Machine-learning estimates, not calculations

NbB2(10-11)/Pt(110) by ML-r²SCAN+rVV10 -> ideal work of separation 4.16 J/m2
Au(111)/CuCrO2(1-102) by ML-r²SCAN+rVV10 (remark: this method failed a lab check: work of separation) -> ideal work of separation 1.18 J/m2